{"formula": "crystalline Ru3Y on amorphous ZrO2 with 7 O/nm² between them", "xc": "ML-r2SCAN", "remark": "a learned potential made the glass", "unrelaxed work of separation [J/m²]": 3.73}